Machine-learned estimates follow: all values approximate what the named method would give, and none is a calculation or measurement. Some random noise has been added.

The entry for In on a host lattice site at the Ge(110) face beneath a layer of IrSn2 (remark: an idealized interface) records the ML-predicted r2SCAN energy of segregation (dopant at the optimal interface site minus dopant in the semiconductor) as about -1.0 eV.
In this work, the attachment energy (one extra neutral interstitial joining a neutral cluster, positive if bound) for one N atom in an interstitial position bound to a vacant site bordered by two B in substitutional positions in Si at the ML-predicted HSE06 level is 3.21 eV.
In the ML-predicted HSE06 description of the nearest-neighbour configuration of the C_Ge substitutional defect and Zr on the Ge sublattice in SiGe, the defect binding energy (pair and separate parts all uncharged, positive means bound) is about 0.7 eV.
For the total binding energy (fully separated minus clustered, neutral charge states throughout) for a vacant site bordered by three Te and one In in substitutional positions in Ge (Fd-3m), the ML-predicted HSE06 value is 7.9 eV.
System: the W-on-Zn substitution as a nearest neighbour of the B_i defect in ZnTe; functional: ML-predicted HSE06; neutral complex binding energy: 3.00 eV.
For an interstitial Fe atom where Gd3Si5 meets SiGe(110) (remark: an idealized interface), ML-predicted r2SCAN gives the dopant segregation energy (best interface site relative to the semiconductor interior, negative if the interface is preferred) as -3.7 eV.
Within the ML-predicted r2SCAN approximation, the segregation energy (dopant energy at the best interface site minus that inside the semiconductor) for an extra Zn atom between lattice sites in the interfacial region of TaN/SiGe(110) (remark: an idealized interface) takes the value -2.69 eV.
The predicted relaxed adhesion energy (work per area to split the interface, minimized over which surface keeps the impurity) for tugarinovite-type MoO2(-101) covered first with 6.5 C atoms per square nanometre and then with CuAu(101) (remark: this method has passed no lab check, and failed one on pairs that react), using ML-predicted r2SCAN+rVV10, is 1.0 J/m2.
Our ML-predicted HSE06 estimate of the neutral binding energy (referenced to the two isolated neutral defects, positive if pairing is favoured) for interstitial Li with W at an interstitial site as its nearest neighbour in silicon is about 0.64 eV.
For a single Al atom replacing Si at the Zr5Ge3/Si(110) interface (remark: an idealized interface), the dopant segregation energy at the ML-predicted r2SCAN level of theory is about -1.1 eV.
We report the ML-predicted HSE06 binding energy (cost of moving the two defects far apart, all species neutral) for the product of the B adatom falling into a vacancy left by a missing Mo atom in monolayer MoS2 as about 4.6 eV.
Estimated segregation energy (final minus initial energy as the dopant leaves the semiconductor interior for the best interface site) for a substitutional In atom sitting between the Ti2In5 film and the Si(001) surface (remark: an idealized interface) (ML-predicted r2SCAN): -1.35 eV.
The entry for a single Zr interstitial at the interface that Ge(001) forms with OsB2 (remark: an idealized interface) records the ML-predicted r2SCAN segregation energy (energy change on moving the dopant from inside the semiconductor to its most stable interface site) as -3.2 eV.
Here the binding energy for an interstitial Au atom as a nearest neighbour of substitutional Nb on the Ge site in SiGe, ordered as zinc blende (the real alloy is random) (remark: all defects neutral) is given by ML-predicted HSE06 as 3.3 eV.
We consider 4H-SiC containing a single Bi atom replacing C and Cl at an interstitial site as nearest neighbours, for which the ML-predicted HSE06 pair binding energy (energy of the isolated neutral defects minus that of the neutral pair) is 2.4 eV.
If ML-predicted HSE06 is used for Ge (Fd-3m) containing C occupying one Ge site and one Nb atom in an interstitial position as nearest neighbours, the resulting neutral-pair binding energy is about 1.4 eV.
Entry for a single Ti interstitial and Ta occupying one Si site on neighbouring sites in 3C-SiC: ML-predicted HSE06 association energy (energy released on pairing, with all species neutral) = 0.5 eV.
Estimated bulk-to-interface transfer energy (dopant energy at the best interface site minus that in the semiconductor) for the Na interstitial at an interface site in the NiSb/SiGe(001) stack (remark: an idealized interface) (ML-predicted r2SCAN): -1.9 eV.
